Surrogate-model predictions

We ran estimated hybrid DFT (HSE06) on Sr on Ga's site next to Ta on Ga's site in wurtzite GaN (P63mc) and found that its complex binding energy (neutral pair from neutral constituents, positive = bound) is 3.03 eV. We ran surrogate hybrid DFT (HSE06) on the selenium-phosphorus pair (Se_{O}–P_{Ga}) in InGaZnO4 (indium gallium zinc oxide) (No. 10) (ordered alloy structure) (remark: shallow levels aren't counted) and found that its trap level Et − Ev (0/2+) is 2.75 eV. We ran ML-DFT (r2SCAN) on interstitial chromium (Cr_{i}) diffusion in corundum aluminum(III) oxide (charge state +2) and found that its migration barrier is 3.77 eV. We ran ML-hybrid DFT (HSE06) on the vacancy-titanium pair (V_{Al}–Ti_{Al}) in rhombohedral lanthanum aluminium oxide (remark: shallow levels aren't counted) and found that its trap level Et − Ev (3−/2−) is 4.54 eV. When the manganese-carbon pair (Mn_{i}–C_{O}) in beta-gallium sesquioxide is calculated with estimated hybrid DFT (HSE06) (remark: shallow levels aren't counted), the trap depth Ec − Et (5+/6+) is 2.66 eV. We ran ML-predicted hybrid DFT (HSE06) on Ca migration by the vacancy mechanism in SiC (P63mc) (4H, on C's site, paired with a vacancy of C, charge +2) and found that its migration barrier is 5.07 eV. We ran ML-estimated hybrid DFT (HSE06) on a defect pair of vanadium in an interstitial position and oxygen in an interstitial position in diamond cubic elemental silicon (No. 227) (remark: shallow levels aren't counted) and found that its trap depth Ec − Et (0/+) is 0.04 eV. When the tantalum-tin pair (Ta_{Al}–Sn_{Al}) in wurtzite aluminium nitride (No. 186) is calculated with estimated hybrid DFT (HSE06), the complex binding energy ((Sn_{Al}–Ta_{Al})× formed from Sn_{Al}′ + Ta_{Al}•, positive = bound) is 1.55 eV. When the vacancy-gallium pair (V_{O}–Ga_{O}) in ZrSiO4 (zirconium(IV) silicate) (No. 141) is calculated with ML-hybrid DFT (HSE06), the complex binding energy ((Ga_{O}–V_{O})•• formed from Ga_{O}× + V_{O}••, positive = bound) is 1.71 eV. We ran estimated hybrid DFT (HSE06) on Lu on Hf's site next to a vacancy of O in HfO2 (Pca21) (remark: shallow levels aren't counted) and found that its trap level Et − Ev (3−/−) is 5.5 eV. When Mn migration by the interstitial mechanism in HfZrO4 (Pc) (ordered ferroelectric, charge +2) is calculated with surrogate hybrid DFT (HSE06), the migration barrier is 2.48 eV. We ran surrogate hybrid DFT (HSE06) on a defect pair of vanadium in an interstitial position and the molybdenum vacancy in molybdenite (moly disulfide) (No. 194) and found that its complex binding energy ((V_{Mo}–vanadium_{i})× formed from V_{Mo}′′ + vanadium_{i}••, positive = bound) is 3.05 eV.